Estimates, from a fitted model

# ML-estimated formation enthalpy [eV per atom]
P<sub>5</sub>Ba<sub>3</sub>S, -1.2
Rb2NaGdCl6, -2.4
CoSbO4, -1.5
Ba<sub>3</sub>Zn<sub>4</sub>SO<sub>10</sub>, -2.4
Ag<sub>2</sub>MnGe, 0.00
Y<sub>2</sub>SeO<sub>2</sub>, -3.6
CeDy<sub>2</sub>, -0.04
SiBi<sub>3</sub>Te<sub>2</sub>, -0.18
CsLuH<sub>4</sub>, -0.48
NiCO<sub>2.85</sub>Sn<sub>0.15</sub> (R-3c), -1.4
YF2, -3.7
Tl<sub>2</sub>Fe<sub>3</sub>Se<sub>4</sub>, -0.40
Cr<sub>3</sub>Hg<sub>6</sub>BiI<sub>3</sub>O<sub>21</sub>, -1.0
RbAsF<sub>4</sub>, -2.5
CsSr<sub>3</sub>H<sub>7</sub>, -0.54
CaScSiO<sub>4</sub>F, -3.7